Calculated results with some random noise added

approximate HSE06 gives the Mg_Al substitutional defect in the first coordination shell of the Ca-on-Al substitution in wurtzite AlN a neutral binding energy of 0.66 eV.
approximate HSE06 gives magnesium in place of one zirconium atom next to tantalum on the zirconium site in monoclinic ZrO2 (space group P21/c) (remark: the host may rearrange around Mg_Zr–Ta_Zr(+1)) a binding energy (positive if they attract) (Mg_Zr(0) + Ta_Zr(+1) → Mg_Zr–Ta_Zr(+1)) of -0.34 eV.
approximate HSE06 predicts that C on Si's site next to interstitial H in 3C-SiC has a binding energy (positive if they attract) (C_Si(0) + H_i(+1) → C_Si–H_i(+1)) of 1.75 eV.
approximate HSE06 predicts that the first-neighbour pair formed by Cu substituting for Zn and Li occupying one Zn site in wurtzite ZnO (remark: Li_Zn probably holds its hole too weakly here) has a binding energy associated with Cu_Zn(0) + Li_Zn(-1) → Cu_Zn–Li_Zn(-1) of -0.16 eV.